CdZn₃Be₄Se₈ (space group P4̄2m), 300 K / ML-r²SCAN+rVV10 / isotope-pure lattice thermal conductivity (LTC) 11 W m-1 K-1
SrAg₂GeS₄ (space group I222), 300 K / ML-r2SCAN / isotope-pure lattice thermal conductivity (LTC) 0.8 W m-1 K-1
Mo(Ni₂O₄)(OH)₂ (space group C2/c), 300 K / ML-r2SCAN / isotope-pure lattice thermal conductivity (LTC) 6 W m-1 K-1
Li₂Mg₃Pd₂O₈ (space group Cmcm), 300 K / ML-r2SCAN / isotope-pure lattice thermal conductivity (LTC) 12 W m-1 K-1
Sn(OH)Br (space group R3̄) / ML-r2SCAN / isotropic average of the lattice thermal conductivity tensor at 300 K without isotopic disorder (phonon Boltzmann equation, r2SCAN meta-GGA) 1.4 W m-1 K-1
SrMnNi₄F₁₄ (space group C222), 300 K / ML-r²SCAN+U / isotope-pure lattice thermal conductivity (LTC) 2.4 W m-1 K-1
La₄O₅Te (space group I4̄m2), 300 K / ML-r2SCAN / isotope-pure lattice thermal conductivity (LTC) 4 W m-1 K-1
magnesium gallate (space group Fd3̄m) / ML-r2SCAN / isotropic average of the lattice thermal conductivity tensor at 300 K without isotopic disorder (phonon Boltzmann equation, r2SCAN meta-GGA) 23 W m-1 K-1
Cu5O4 (space group Cmmm), at 300 K / ML-r²SCAN+U / isotope-pure lattice thermal conductivity (LTC) 19 W m-1 K-1
Sr₃Al₂PN₃ (space group C2/c), 300 K / ML-r²SCAN+rVV10 / isotope-pure lattice thermal conductivity (LTC) 5 W m-1 K-1
Ba4Ta2O9 (space group P-3c1), at 300 K / ML-r²SCAN+U / isotope-pure lattice thermal conductivity (LTC) 1.1 W m-1 K-1
cesium tetraiodocadmate (space group P2₁/m), 300 K / ML-r²SCAN+rVV10 / isotope-pure lattice thermal conductivity (LTC) 0.24 W m-1 K-1